Rough figures, taken from calculations and perturbed at random

We ran approximate HSE06 hybrid DFT on S on C's site next to Si on C's site in 4H-SiC in P63mc and found that its binding energy for S_C[+] + Si_C[0] → (S_C–Si_C)[+] (energy cost of separating the pair) is 0.7 eV. When a Sb substitutional on Sn adjacent to a vacant Sn site in rutile tin(IV) oxide in P42/mnm is calculated with approximate HSE06 hybrid DFT (remark: the host may rearrange around Sb_Sn–v_Sn(0); Sb_Sn–v_Sn can rearrange into a lower defect; the host may rearrange around v_Sn(-1); v_Sn can rearrange into a lower defect), the binding energy for Sb_Sn[+] + Va_Sn[-] → (Sb_Sn–Va_Sn)[0] (energy cost of separating the pair) is 1.16 eV. We ran approximate HSE06 hybrid DFT on a Nb substitutional on Ti adjacent to a vacant O site in rutile titanium(IV) oxide in P42/mnm (remark: sensitive to the host's soft mode; Nb_Ti–v_O(+3) may not be converged) and found that its binding energy for Nb_Ti[+] + Va_O[2+] → (Nb_Ti–Va_O)[3+] (energy cost of separating the pair) is 0.1 eV. When a Mg substitutional on Ga adjacent to a vacant Ga site in gallium monoarsenide (GaAs) is calculated with approximate HSE06 hybrid DFT (remark: Mg_Ga–v_Ga can rearrange into a lower defect; v_Ga can rearrange into a lower defect), the binding energy for Mg_Ga[-] + Va_Ga[2-] → (Mg_Ga–Va_Ga)[3-] (energy cost of separating the pair) is -0.57 eV. When a Ca substitutional on Al adjacent to a Si substitutional on Al in sapphire (aluminium oxide) is calculated with approximate HSE06 hybrid DFT (remark: some electrons of Ca_Al–Si_Al(-4) may be the host's own; the host may rearrange around Ca_Al–Si_Al(-4); some electrons of Si_Al(-3) may be the host's own), the binding energy for Fermi energy at the conduction band edge (energy cost of separating the pair) is -0.3 eV. When an Al substitutional on Mg adjacent to a Sc substitutional on Mg in magnesium monoxide (MgO) is calculated with approximate HSE06 hybrid DFT, the binding energy for neutral defects (energy cost of separating the pair) is 0.07 eV. When a N substitutional adjacent to a N substitutional in diamond (carbon) is calculated with approximate HSE06 hybrid DFT, the binding energy for N_C[0] + N_C[+] → (N_C–N_C)[+] (energy cost of separating the pair) is 1.5 eV. We ran approximate HSE06 hybrid DFT on a Ge substitutional on Y adjacent to a vacant O site in C-type yttrium(III) oxide and found that its binding energy for Ge_Y[+] + Va_O[2+] → (Ge_Y–Va_O)[3+] (energy cost of separating the pair) is 0.65 eV. We ran approximate HSE06 hybrid DFT on As on N's site next to Cd on Ga's site in wurtzite GaN in P63mc (remark: As_N–Cd_Ga can rearrange into a lower defect) and found that its binding energy for As_N[0] + Cd_Ga[-] → (As_N–Cd_Ga)[-] (energy cost of separating the pair) is -0.42 eV. We ran approximate HSE06 hybrid DFT on a La substitutional on Hf adjacent to a Mg substitutional on Hf in monoclinic hafnium dioxide in P21/c and found that its binding energy for Fermi energy at mid-gap (energy cost of separating the pair) is 0.05 eV. When a vacant Si site adjacent to interstitial H in zinc-blende Si0.5Ge0.5 in F-43m (ordered alloy phase) is calculated with approximate HSE06 hybrid DFT, the binding energy for Fermi energy at mid-gap (energy cost of separating the pair) is 1.53 eV. We ran approximate HSE06 hybrid DFT on Ge on Al's site next to a vacancy of Al in wurtzite AlN in P63mc (remark: v_Al can rearrange into a lower defect) and found that its binding energy for Ge_Al[+] + Va_Al[3-] → (Ge_Al–Va_Al)[2-] (energy cost of separating the pair) is 1.69 eV. We ran approximate HSE06 hybrid DFT on a Ca substitutional on Ga adjacent to a Fe substitutional on Ga in β-gallia and found that its binding energy for Ca_Ga[0] + Fe_Ga[+] → (Ca_Ga–Fe_Ga)[+] (energy cost of separating the pair) is 0.7 eV. When Cu on Zn's site next to Li on Zn's site in wurtzite ZnO in P63mc is calculated with approximate HSE06 hybrid DFT (remark: Li_Zn probably holds its hole too weakly here), the binding energy for Fermi energy at the conduction band edge (energy cost of separating the pair) is -0.08 eV. When a N substitutional on O adjacent to interstitial H in rutile germanium oxide in P42/mnm is calculated with approximate HSE06 hybrid DFT, the binding energy for neutral defects (energy cost of separating the pair) is 3.28 eV. When B on Si's site next to Mg on Si's site in β-Si3N4 in P63/m is calculated with approximate HSE06 hybrid DFT, the binding energy for B_Si[-] + Mg_Si[2-] → (B_Si–Mg_Si)[3-] (energy cost of separating the pair) is -1.52 eV. We ran approximate HSE06 hybrid DFT on an Al substitutional on Si adjacent to a C substitutional on N in sinoite (disilicon dinitride oxide) and found that its binding energy for Al_Si[0] + C_N[0] → (Al_Si–C_N)[0] (energy cost of separating the pair) is -0.15 eV. When a vacancy of Hf next to interstitial H in HfZrO4 in Pc (an ordered alloy) is calculated with approximate HSE06 hybrid DFT (remark: v_Hf can rearrange into a lower defect), the binding energy for Va_Hf[2-] + H_i[+] → (Va_Hf–H_i)[-] (energy cost of separating the pair) is 1.66 eV. When a N substitutional on O adjacent to a Sr substitutional on Zr in monoclinic zirconium oxide is calculated with approximate HSE06 hybrid DFT (remark: N_O–Sr_Zr(0) has rearranged away from the named sites; the host may rearrange around N_O–Sr_Zr(0)), the binding energy for N_O[2+] + Sr_Zr[2-] → (N_O–Sr_Zr)[0] (energy cost of separating the pair) is 1.58 eV. When a C substitutional on P adjacent to a Se substitutional on P in indium monophosphide (InP) is calculated with approximate HSE06 hybrid DFT, the binding energy for C_P[-] + Se_P[+] → (C_P–Se_P)[0] (energy cost of separating the pair) is 0.02 eV. We ran approximate HSE06 hybrid DFT on Be on B's site next to Be on B's site in h-BN in P63/mmc and found that its binding energy for Be_B[-] + Be_B[0] → (Be_B–Be_B)[-] (energy cost of separating the pair) is 0.21 eV. We ran approximate HSE06 hybrid DFT on an Al substitutional on Si adjacent to an Al substitutional on Si in hafnon (hafnium(IV) silicate) (remark: the host may rearrange around Al_Si–Al_Si(+2)) and found that its binding energy for Al_Si[+] + Al_Si[+] → (Al_Si–Al_Si)[2+] (energy cost of separating the pair) is 0.95 eV. When a Cl substitutional on S adjacent to a W substitutional on Mo in molybdenite (molybdenum(IV) sulfide) in P63/mmc is calculated with approximate HSE06 hybrid DFT, the binding energy for neutral defects (energy cost of separating the pair) is 0.38 eV. When Ge on La's site next to N on O's site in hexagonal La2O3 in P-3m1 is calculated with approximate HSE06 hybrid DFT (remark: the host may rearrange around N_O(+1)), the binding energy for Ge_La[+] + N_O[+] → (Ge_La–N_O)[2+] (energy cost of separating the pair) is 1 eV. When a Mg substitutional on Sc adjacent to interstitial H in cubic scandium(III) oxide in Ia-3 is calculated with approximate HSE06 hybrid DFT, the binding energy for Mg_Sc[-] + H_i[+] → (Mg_Sc–H_i)[0] (energy cost of separating the pair) is 0.13 eV. We ran approximate HSE06 hybrid DFT on a vacancy of O next to a vacancy of O in α-quartz SiO2 in P3221 (remark: v_O–v_O(+4) may not be converged) and found that its binding energy for Va_O[2+] + Va_O[2+] → (Va_O–Va_O)[4+] (energy cost of separating the pair) is 0.69 eV. We ran approximate HSE06 hybrid DFT on a S substitutional adjacent to a monovacancy in elemental silicon (Si) and found that its binding energy for S_Si[+] + Va_Si[0] → (S_Si–Va_Si)[+] (energy cost of separating the pair) is 2.68 eV. We ran approximate HSE06 hybrid DFT on a Mo substitutional on W adjacent to a N substitutional on Se in 2H-tungsten(IV) selenide and found that its binding energy for Mo_W[0] + N_Se[0] → (Mo_W–N_Se)[0] (energy cost of separating the pair) is 0.07 eV. We ran approximate HSE06 hybrid DFT on F on O's site next to a vacancy of Sr in tetragonal SrTiO3 in I4/mcm (remark: sensitive to the host's soft mode; the perfect host can distort, which the reference lacks) and found that its binding energy for Fermi energy at mid-gap (energy cost of separating the pair) is 0.21 eV. When a P substitutional on Te adjacent to a vacant Te site in zinc telluride (ZnTe) is calculated with approximate HSE06 hybrid DFT (remark: the host may rearrange around P_Te–v_Te(-1); P_Te–v_Te can rearrange into a lower defect; v_Te can rearrange into a lower defect), the binding energy for P_Te[-] + Va_Te[0] → (P_Te–Va_Te)[-] (energy cost of separating the pair) is 0.63 eV.